Surrogate-model predictions

{"formula": "CrSi2-type TaGe₂(10-11) grown on orthorhombic HfSi₂(021)", "xc": "ML-predicted r2SCAN+rVV10", "work of separation [J/m²]": 2.7}
{"formula": "cubic NbO(100) grown on hexagonal Pt₂B(0001)", "xc": "ML-predicted r2SCAN+rVV10", "work of separation [J/m²]": 4.22}
{"formula": "tetragonal AgInSe₂(110) grown on cubic PbS(100)", "xc": "ML-predicted r2SCAN+rVV10", "work of separation [J/m²]": 0.52}
{"formula": "Fm-3m Rh(111) on Cmcm CaAg(010)", "xc": "ML-predicted r2SCAN+rVV10", "work of separation [J/m²]": 2.8}